ML estimates for known or invented materials (not simulated directly).

## Ti3GeO8 [C222], Al on Ti's site
an ML model of the study of a defect (r2SCAN, against HSE06's band edges) results
remark: further charges may be stable
defect formation energy (DFE) with EF at the center of the band gap, under defect-favoring growth conditions: 0.58 eV